Estimated by a model fitted to DFT

With ML-predicted r2SCAN+rVV10, we obtain for Ru(0001) on top of Ti-terminated 312 MAX-structured Ti₃AlC₂(0001) (remark: this method has passed no lab check, and failed one on pairs that react) a work of separation (WoS) of 5.51 J/m2.

With ML-predicted r2SCAN+rVV10, we obtain for Pm-3m YbIn(111) on Fm-3m PtSn2(111) a work of interfacial separation of 1.67 J/m2.

Calculations on PbI₂(0001) [4H polytype]/KH(110) with ML-predicted r2SCAN+rVV10 yield a work of interfacial separation of 0.2 J/m2.

With ML-predicted r2SCAN+rVV10, we obtain for CuS(0001)/AlF₃(101̄1) (remark: this method failed a lab check: work of separation) a work of interfacial separation of 0.4 J/m2.

With ML-predicted r2SCAN+rVV10, we obtain for CuGaSe₂(101)/Sr₂Ta₂O₇(010) a work of interfacial separation of 0.36 J/m2.

With ML-predicted r2SCAN+rVV10, we obtain for P41212 Ti5Si4(001) on Pm-3m BaSnO3(100) (remark: this method failed a lab check: work of separation) a work of interfacial separation of 2.8 J/m2.

Calculations on cubic GaN(110)/Cu₃TaS₄(110) with ML-predicted r2SCAN+rVV10 yield a work of interfacial separation of 0.98 J/m2.

Calculations on WC(101̄1)/PdGe(011) with ML-predicted r2SCAN+rVV10 yield a work of interfacial separation of 2.94 J/m2.

With ML-predicted r2SCAN+rVV10, we obtain for TiS₃(101̄)/InGaAs₂(100) [zincblende (110)] a work of interfacial separation of 0.34 J/m2.

With ML-predicted r2SCAN+rVV10, we obtain for Ni(111) on N-ended Ta2N(0001) (ε-Fe2N structure) (remark: this method has passed no lab check, and failed one on pairs that react) a work of separation (WoS) of 3.09 J/m2.

With ML-predicted r2SCAN+rVV10, we obtain for I41/amd ZrSiO4(110) on Fm-3m NaI(100) a work of interfacial separation of 0.32 J/m2.

With ML-predicted r2SCAN+rVV10, we obtain for NbP(101)/AlInP₂(100) [zincblende (110)] (remark: this method failed a lab check: work of separation) a work of interfacial separation of 1.7 J/m2.

Calculations on Cr₂AlC(101̄0)/LaGa₂(101̄2) with ML-predicted r2SCAN+rVV10 yield a work of interfacial separation of 2 J/m2.

Calculations on NbRu(110)/Sc₂C(011̄1) with ML-predicted r2SCAN+rVV10 yield a work of interfacial separation of 3.36 J/m2.

With ML-predicted r2SCAN+rVV10, we obtain for GaSe(0001) [P6₃/mmc]/InGaSb₂(001) [zincblende (100)] a work of interfacial separation of 0.21 J/m2.

Calculations on TaN(101̄0) [P6̄m2]/Ir(100) with ML-predicted r2SCAN+rVV10 yield a work of interfacial separation of 3.09 J/m2.